Q: What does ML-r²SCAN+rVV10 give for rhombohedral Ni3C(01-12) with a bcc Na(110) overlayer (remark: this method failed a lab check)?
A: The ideal work of separation is 1.6 J m⁻².

Task: estimate the ML-r²SCAN+rVV10 result for tetragonal Ta5Si3(110) with a body-centered tetragonal In(101) overlayer (remark: this method failed a lab check).
Answer: ideal work of separation 2.7 J m⁻²

Task: estimate the ML-r²SCAN+rVV10 result for bcc Co(110) with a tetragonal TiAlN2(001) [rock salt (100)] overlayer (remark: this method failed a lab check).
Answer: ideal work of separation 3.1 J m⁻²

Task: estimate the ML-r²SCAN+rVV10 result for tetragonal LaCuOSe(102) with a hexagonal PtSb(10-11) overlayer (remark: this method failed a lab check).
Answer: ideal work of separation 1.2 J m⁻²

Q: What does ML-r²SCAN+rVV10 give for C2/m TiO(20-1) on Fd-3m TiW(100) [bcc (100)] (remark: this method failed a lab check)?
A: The ideal work of separation is 3.3 J m⁻².

Q: What does ML-r²SCAN+rVV10 give for perovskite YCrO3(100) with a L21 Co2FeAl(111) overlayer (remark: this method failed a lab check)?
A: The ideal work of separation is 2.2 J m⁻².

Q: What does ML-r²SCAN+rVV10 give for hexagonal MoTe2(0001) with a monoclinic BaBiO3(10-1) overlayer, fit 2 (remark: this method failed a lab check)?
A: The ideal work of separation is 0.3 J m⁻².

Q: What does ML-r²SCAN+rVV10 give for AlB2-type YSi2(11-20) with a hexagonal AuSn(0001) overlayer (remark: this method failed a lab check)?
A: The ideal work of separation is 1.7 J m⁻².